Rough figures, taken from calculations and perturbed at random

Q: What does approximate HSE06 give for an extra F atom between lattice sites immediately neighbouring a single H interstitial in monoclinic HfO2 (remark: F_i–H_i can rearrange into a lower defect)?
A: The position of the +1/0 level above the VBM is 1 eV.